crystal	symmetry	case	functional	remark	result
HfZn₂/AlGaAs₂(001) Schottky contact	-	-	ML-DFT-r2SCAN	-	specific interface energy γi 0.41 J m⁻²
triclinic Zn₂In₂Ag₂S₅O	P1	indium antisite on the silver site	ML-DFT-HSE06	further charges may be stable	E(1+/0) - E_VBM 1.61 eV
Pt dissolved in Al at 700 K	-	-	ML-DFT-r2SCAN	-	ΔG_seg at grain boundaries -0.56 eV
amorphous (ZrO₂)₀.₇₈₁(HfO₂)₀.₁₅(Al₂O₃)₀.₀₇	-	-	ML-r²SCAN+rVV10	a learned potential made the glass	elastic modulus 143 GPa
tetragonal Mg₂CdSb₂	P4₂/nmc	-	ML-r²SCAN+rVV10	-	electron band mass 0.215 m0
Pd2Se3	Ibca	-	ML-r²SCAN+U	-	predicted energy band gap 0.00 eV
monoclinic Np₆SbAsS₁₆	C2/m	-	ML-r²SCAN+rVV10	-	E_f -1.38 eV per atom
monoclinic Li₅Sr₂Cd₂O₂F₉	P2₁/m	-	ML-DFT-r2SCAN	-	predicted energy band gap 2.68 eV
amorphous Si₀.₇₄Y₀.₂₃Al₀.₀₃O₁.₆₅₄N₀.₁₄₄	-	-	an ML model of a learned potential	-	volumetric mass density 2.99 g/cc
C11H11NRh4S	P-1	-	ML-r²SCAN+rVV10	-	electron band mass 3.6 m0
AgSbO(SO3)2	Cmcm	(100) surface, from the bulk band edges	ML-DFT-HSE06	-	VBM depth below vacuum 6.69 eV
NbCo4Pt	F-43m	-	ML-DFT-r2SCAN	-	ħω_p 3.20 eV